Properties predicted by machine learning for known or invented materials

We ran ML-r²SCAN+rVV10 with HSE06 band edges on Pcca BiGaO3(001) on R-3 BaSnF6(10-10) and found that its VBO (BiGaO3 − BaSnF6) is 4.25 eV.
When the (012) surface of CaRu2Pd2 in Fddd is calculated with ML-DFT (r2SCAN), the vacuum work function is 3.96 eV.
When Er3B8H27 in I4/m is calculated with ML-r²SCAN+rVV10, the heat of formation is -0.29 eV/atom.
We ran ML-DFT (r2SCAN) on the potassium gallium molybdenum nitride KGa2Mo6N9 in I-4m2 and found that its predicted band-gap energy is 0.00 eV.
When a-Al0.81P0.15Si0.04O1.67 is calculated with ML-r²SCAN+rVV10 (remark: a learned potential made the glass), the formation energy is -3.07 eV/atom.
When GeSi2As in P-3m1 is calculated with ML-TASK, the predicted band-gap energy is 0.79 eV.
When Sc3CuAl3 intermetallic in Imm2 is calculated with ML-DFT (r2SCAN), the plasma frequency is 3.50 eV.
We ran ML-DFT (r2SCAN) on ScPd in contact with ZnO(000-1) and found that its interfacial energy is -3.93 J/m^2.
We ran ML-HSE06 + SOC on an InGaAs (In content 6.25%)/AlGaAs (Al content 31.25%) heterostructure, coherently strained to (001)-oriented Al0.3125Ga0.6875P (remark: this method failed a lab check) and found that its CBO (Al0.3125Ga0.6875As − In0.0625Ga0.9375As) is 0.06 eV.
When substitutional vanadium on the strontium site in SrAl2Sb2O7 in R32 is calculated with ML-r²SCAN with HSE06 band edges (remark: further charges may be stable), the trap level Et − Ev (0/-1) is 4.03 eV.
We ran ML-DFT (r2SCAN) on La6Mg12ZnIn3Ag4 in P21/c and found that its bulk resistivity at room temperature is 93 uOhm cm.
When the (3-2-12) surface plane of strontium nickel vanadium oxide SrNi2V2O8 in R-3 (from the bulk band edges) is calculated with ML-hybrid DFT (HSE06), the valence band maximum below the vacuum level is 8.04 eV.